Properties predicted by machine learning for real and hypothetical materials.

When Rh(001)/Li₂O(111) (antifluorite type) is calculated with ML-r²SCAN+rVV10 with HSE06 band edges, the φBn is 4.39 eV.
When Au(001)/CaO(110) (rock salt type) is calculated with ML-r²SCAN+rVV10 with HSE06 band edges, the φBn is 2.82 eV.
We ran ML-r²SCAN+rVV10 with HSE06 band edges on Cd(0001) on ZrO2(001) (baddeleyite structure) and found that its φBn is 0.91 eV.
When Ni(111) on BaWO4(101) (scheelite structure) is calculated with ML-r²SCAN+rVV10 with HSE06 band edges, the φBn is 2.50 eV.
We ran ML-r²SCAN+rVV10 with HSE06 band edges on Re(0001) on LiF(001) (rock salt structure) and found that its φBn is 6.38 eV.
When Sc(0001)/SiC(112̄0) (4H structure) is calculated with ML-r²SCAN+rVV10 with HSE06 band edges, the φBn is 1.43 eV.
We ran ML-r²SCAN+rVV10 with HSE06 band edges on V(110)/ZnO(101̄0) (wurtzite type) and found that its φBn is -0.29 eV.
When Ni(111)/CaTiO₃(001) (orthorhombic perovskite type) is calculated with ML-r²SCAN+rVV10 with HSE06 band edges, the φBn is 0.29 eV.
We ran ML-r²SCAN+rVV10 with HSE06 band edges on CuZn(110) on Si-ended La2SiO5(010) (X1 oxyorthosilicate structure) and found that its φBn is 2.31 eV.
When Nb(110)/ZnWO₄(010) (wolframite type) is calculated with ML-r²SCAN+rVV10 with HSE06 band edges, the φBn is 0.42 eV.
We ran ML-r²SCAN+rVV10 with HSE06 band edges on Re(0001)/BaO(001) (rock salt type) and found that its φBn is 0.95 eV.
When Fe(110) on ScPO4(100) (zircon structure) is calculated with ML-r²SCAN+rVV10 with HSE06 band edges, the φBn is 2.08 eV.
When Zn(0001)/LaGaO₃(100) (orthorhombic perovskite type) is calculated with ML-r²SCAN+rVV10 with HSE06 band edges, the φBn is 1.66 eV.
We ran ML-r²SCAN+rVV10 with HSE06 band edges on Tl(0001)/BaWO₄(101) (scheelite type) and found that its φBn is 2.37 eV.
We ran ML-r²SCAN+rVV10 with HSE06 band edges on TiAl(101) on CaWO4(001) (scheelite structure) and found that its φBn is 0.98 eV.
We ran ML-r²SCAN+rVV10 with HSE06 band edges on Pt(001) on BaO-ended BaTiO3(001) (cubic perovskite structure) and found that its φBn is 1.92 eV.
When W(110)/WO₃(010) (monoclinic tungsten trioxide type) is calculated with ML-r²SCAN+rVV10 with HSE06 band edges, the φBn is -0.15 eV.
When Os(0001)/BaF₂(111) (fluorite type) is calculated with ML-r²SCAN+rVV10 with HSE06 band edges, the φBn is 3.66 eV.
We ran ML-r²SCAN+rVV10 with HSE06 band edges on Pd(001) on Cu2O(111) (cuprite structure) and found that its φBn is 1.16 eV.
We ran ML-r²SCAN+rVV10 with HSE06 band edges on Pb(111) on Ca-ended CaZrO3(010) (orthorhombic perovskite structure) and found that its φBn is 2.19 eV.
We ran ML-r²SCAN+rVV10 with HSE06 band edges on Sn(100)/LiCl(001) (rock salt type) and found that its φBn is 4.02 eV.
We ran ML-r²SCAN+rVV10 with HSE06 band edges on Hf(0001) on MgAl2O4(001) (spinel structure) and found that its φBn is 2.32 eV.
When Cd(0001)/YOF(0001) (rhombohedral oxyfluoride type) is calculated with ML-r²SCAN+rVV10 with HSE06 band edges, the φBn is 2.70 eV.
When Ag(001) on LiNbO3(11−20) (lithium niobate structure) is calculated with ML-r²SCAN+rVV10 with HSE06 band edges, the φBn is 0.69 eV.